Wherever a method is named below, the value is a machine-learned estimate of what it would give, not a calculation or measurement. Some random noise has been added.

For reference, the ML-r2SCAN relaxed adhesion energy (work per area to split the interface, minimized over which surface keeps the impurity) for a layer of ruthenium(0001) on a substrate of lead(II) oxide (001) with an amount of S equivalent to 0.80 ML sandwiched between them (remark: not checked against measurements) is 0.1 J/m².
For a system consisting of the interface between bismuth(0001) and rutile-structured silica(110) containing a sheet density of 1.2e15 S atoms per cm² (remark: this method failed a lab check: a work of adhesion's change between two substrates), the ML-r²SCAN+rVV10 work of adhesion (energy per area to part the interface into relaxed surfaces, leaving the impurity where the energy is lower) is 0.4 J/m².
The relaxed separation work obtained with ML-r²SCAN+rVV10 for the bismuth(0001)/cobalt disilicide (110) boundary decorated with 9.2e14 Mn atoms per square centimetre (remark: this method has passed no lab check, and failed one on pairs that react) is 1.5 J/m².
The ML-r²SCAN+rVV10 functional places the work of separation after relaxation for the interface between magnesium(0001) and magnesium oxide (001) containing 8.3 atoms of Cl per square nanometre (remark: this method failed a lab check: a work of adhesion's change between two substrates) at about 0.5 J/m².
The predicted impurity-modified work of separation for a layer of iridium(111) on a substrate of lanthanum phosphate (001) with 8.7e14 atoms/cm² of B sandwiched between them (remark: this method failed a lab check: a work of adhesion's change between two substrates), using ML-r²SCAN+rVV10, is about 1.0 J/m².
Q: What is the ML-r²SCAN+rVV10 relaxed separation work for cadmium(0001) on zinc blende-structured silicon carbide (110) with 1 ML of Mn between them (remark: this method failed its lab check)? A: 2.7 J/m².
Note on the silver(111)/tellurium dioxide (101) boundary decorated with P at an areal density of 4.6 nm^-2 (remark: this method failed a lab check: a work of adhesion's change between two substrates): work of adhesion (energy per area to part the interface into relaxed surfaces, leaving the impurity where the energy is lower) with ML-r²SCAN+rVV10 is 0.5 J/m².
As for the ruthenium(0001)/strontium oxide (110) interface after the addition of P at 4.5 atoms per nm² (remark: this method failed a lab check: a work of adhesion's change between two substrates), the interfacial work of separation with ML-r²SCAN+rVV10 comes out at 2.0 J/m².
